Rough figures, taken from calculations and perturbed at random

Q: What does approximate HSE06 give for S on P's site next to a vacancy of In in zinc-blende InP (remark: S_P–v_In(+1) can rearrange into a lower defect; S_P–v_In can rearrange into a lower defect; v_In(0) can rearrange into a lower defect; the host may rearrange around v_In(0); v_In can rearrange into a lower defect)?
A: The binding energy when E_F lies at the valence band's top is 0.36 eV.

Q: What does approximate HSE06 give for a nearest-neighbor pair of a vacancy on the N site and a B atom occupying an Al site in wurtzite AlN (remark: B_Al–v_N can rearrange into a lower defect)?
A: The binding energy (positive if they attract) (between neutral defects) is 0.47 eV.

Task: estimate the approximate r2SCAN result for the C interstitial [0] in BN [F-43m] (zinc-blende).
Answer: rate-limiting migration barrier (in all three dimensions) 1.88 eV

Task: estimate the approximate HSE06 result for a nearest-neighbor pair of a Hf atom occupying an In site and Hf substituting for In in crystalline InGaZnO4, with Ga and Zn ordered in rows.
Answer: pair binding energy (Hf_In(+1) + Hf_In(+1) → Hf_In–Hf_In(+2)) 0.21 eV

Q: What does approximate HSE06 give for a complex of Cl replacing a C atom and a missing C atom in 4H-SiC (remark: Cl_C–v_C(+5) may not be converged; Cl_C–v_C(+4) may not be converged)?
A: The +5/+4 charge-state transition energy above the VBM is -0.07 eV.

Task: estimate the approximate r2SCAN result for the +1 state of Ga_i in Cu2O [Pn-3m] (cuprite).
Answer: migration barrier (in all three dimensions) 0.33 eV

Task: estimate the approximate HSE06 result for a complex of substitutional C on the Al sublattice and C in place of one Al atom in alpha-Al2O3 [R-3c] (remark: C_Al–C_Al(-4) may not be converged; the host may rearrange around C_Al(-3)).
Answer: binding energy (positive if they attract) (C_Al(-3) + C_Al(-1) → C_Al–C_Al(-4)) 4.92 eV

Q: What does approximate HSE06 give for the Si vacancy beside a V_Si vacancy in zinc-blende SiGe (an ordered alloy) (remark: v_Si–v_Si(0) can rearrange into a lower defect; v_Si–v_Si can rearrange into a lower defect)?
A: The binding energy (positive if they attract) (between neutral defects) is 0.42 eV.

Task: estimate the approximate HSE06 result for a single Cu interstitial next to Mg on the Si sublattice in α-quartz SiO2 (remark: the host may rearrange around Mg_Si–Cu_i(-3); Mg_Si–Cu_i(-3) may not be converged; Mg_Si–Cu_i can rearrange into a lower defect; the host may rearrange around Cu_i(-1)).
Answer: pair binding energy at total charge -3 -0.13 eV

Task: estimate the approximate HSE06 result for interstitial Zn diffusion in WS2 [P63/mmc] (bulk 2H, charge +2).
Answer: kinetic barrier to long-range diffusion (within the (0 0 1) plane) 0.18 eV

Task: estimate the approximate HSE06 result for Si on In's site next to interstitial F in bixbyite In2O3 (remark: Si_In–F_i(0) is lower with its parts further apart; Si_In–F_i can rearrange into a lower defect; F_i can rearrange into a lower defect).
Answer: binding energy with pair and constituents neutral 2.46 eV

Task: estimate the approximate r2SCAN result for Cu substituting W and migrating via a W vacancy in W (bcc).
Answer: migration enthalpy (in all three dimensions) 1.62 eV

Q: What does approximate HSE06 give for Mg substituting for Si paired with Mg substituting for Si at nearest-neighbour distance in β-Si3N4 (remark: the host may rearrange around Mg_Si–Mg_Si(-1))?
A: The -1/-2 level below the conduction band minimum is 4.33 eV.

Task: estimate the approximate HSE06 result for the first-neighbour pair formed by a single Sc atom replacing Mg and the Na-on-Mg substitution in rock-salt MgO.
Answer: binding energy (positive if they attract) (Fermi level at the conduction band's bottom) 0.6 eV

Q: What does approximate HSE06 give for the Si_Hf-V_O pair in ferroelectric orthorhombic HfO2?
A: The reaction energy gain for Si_Hf(-1) + v_O(0) → Si_Hf–v_O(-1) is 0.55 eV.

Q: What does approximate HSE06 give for a Hf_Ge substitution paired with substitutional Y on the Ge sublattice in quartz-type GeO2 (remark: Hf_Ge–Y_Ge(0) is lower with its parts further apart; Y_Ge can rearrange into a lower defect)?
A: The binding energy of the pair in charge state 0 is 0.25 eV.

Q: What does approximate HSE06 give for the nearest-neighbour pair of C substituting for N and B at a site normally held by Ga in wurtzite GaN (remark: B_Ga–C_N(+4) has rearranged away from the named sites; the host may rearrange around C_N(+3))?
A: The fixed-charge binding energy for B_Ga(+1) + C_N(+3) → B_Ga–C_N(+4) is 2.1 eV.

Q: What does approximate r2SCAN give for interstitial Ca, q = +2 in In0.5Ga0.5As, with In and Ga in alternate (001) planes (the real alloy is mostly random)?
A: The hopping barrier for long-range diffusion (within the (0 0 1) plane) is 0.89 eV.

Task: estimate the approximate HSE06 result for O on the Se site beside Nb on the W site in 2H-WSe2 [P63/mmc].
Answer: binding energy with pair and constituents neutral 0.05 eV

Task: estimate the approximate HSE06 result for As(P) diffusing via V(P) in charge state +1 in GaP [F-43m] (zinc-blende).
Answer: rate-limiting migration barrier (in all three dimensions) 3.04 eV

Q: What does approximate HSE06 give for the first-neighbour pair formed by B occupying one Ga site and an interstitial H atom in zinc-blende GaAs?
A: The defect-pair binding energy for B_Ga(0) + H_i(+1) + e⁻ → B_Ga–H_i(0) is 1.32 eV.

Q: What does approximate r2SCAN give for Be interstitial with charge +2 in orthorhombic YF3?
A: The rate-limiting migration barrier (along [0 1 0]) is 1.19 eV.

Task: estimate the approximate HSE06 result for the nearest-neighbour configuration of one Zn atom in place of a host Si atom and a single Na interstitial in silicon.
Answer: 0/-1 thermodynamic level (from VBM) 0.44 eV

Task: estimate the approximate HSE06 result for the O vacancy beside the La vacancy in rhombohedral LaAlO3.
Answer: binding energy (positive if they attract) (v_La(-3) + v_O(+2) → v_La–v_O(-1)) 1.21 eV

Q: What does approximate HSE06 give for the Cl-on-S substitution immediately neighbouring the Zn monovacancy in zinc-blende ZnS (remark: the host may rearrange around Cl_S–v_Zn(+1))?
A: The ε(+1/-1) referenced to the valence band edge is 0.55 eV.

Q: What does approximate HSE06 give for Ti migration by the interstitial mechanism in BAs [F-43m] (zinc-blende, charge +1, unpaired electrons: 3) (remark: If the spin changes on the way, to 1 unpaired electrons, the barrier in r2SCAN could be as low as 2.75 eV; If the spin changes on the way, to 1 unpaired electrons, the barrier in HSE06 could be as low as 2.76 eV)?
A: The activation energy for migration (in all three dimensions) is 3.38 eV.

Q: What does approximate r2SCAN give for the Si_Cd-V_Cd pair carrying total charge 0 in CdTe (zinc-blende)?
A: The migration energy (in all three dimensions) is 1.59 eV.

Q: What does approximate HSE06 give for F on O's site next to a vacancy of Zn in B4 ZnO?
A: The transition level above valence band (+1/0) is 0.3 eV.

Task: estimate the approximate HSE06 result for Zn on the Ga sublattice and Li occupying one Ga site side by side in β-Ga2O3.
Answer: energy of the -2/-3 transition above the valence band top 2.13 eV

Task: estimate the approximate HSE06 result for an O_N substitution next to a vacant nitrogen site in sinoite (Si2N2O).
Answer: (+2/0) level measured from the valence band maximum 1.73 eV

Q: What does approximate HSE06 give for an Al vacancy beside Be substituting for Al in zinc-blende AlAs [F-43m] (remark: Be_Al–v_Al can rearrange into a lower defect; v_Al can rearrange into a lower defect)?
A: The stabilization energy of the pair in Be_Al(-1) + v_Al(-1) → Be_Al–v_Al(-2) is -0.09 eV.

Task: estimate the approximate HSE06 result for the P_S substitutional defect as a nearest neighbour of the C-on-S substitution in bulk 2H-MoS2.
Answer: binding energy of the pair in charge state -1 0.66 eV